# Neural-network predictions for real and hypothetical materials (not first-principles results)

Calculations on Pr9As6ClO21F2 [P4_2/mnm, no. 136] with ML-r2SCAN meta-GGA yield a mean electron mass of 1.50 m_e.

With ML-r2SCAN meta-GGA, we obtain for Zn in W at 450 K a free energy of segregation to grain boundaries of -0.93 eV.

Calculations on the YIn3/α-Ga2O3 (0001) interface with ML-r²SCAN with HSE06 band edges (remark: this method failed a lab check) yield an electron barrier of 0.28 eV.

With ML-r²SCAN+rVV10, we obtain for a (011) slab of SnGaCsS4 [P2/c, no. 13] an ionization energy of 5.38 eV.

Calculations on a (10-11) slab of TiPu3Na4S8 [R-3m, no. 166] with an ML model of the study of adsorption in HSE06+D4 (starting from r²SCAN's structures) yield an adsorption energy of H by HSE06+D4 of -0.18 eV.

Calculations on CuBe2Ge3B6 [P4/mbm, no. 127] with ML-r2SCAN meta-GGA yield a bulk modulus of 142 GPa.

Calculations on AlW4Ta5 [P4/mmm, no. 123] with ML-r2SCAN meta-GGA yield a bulk modulus of 233 GPa.

Calculations on a (100) slab of V2N5F11 [C2/c, no. 15] with ML-r²SCAN+rVV10 yield a surface energy of 0.14 J/m2.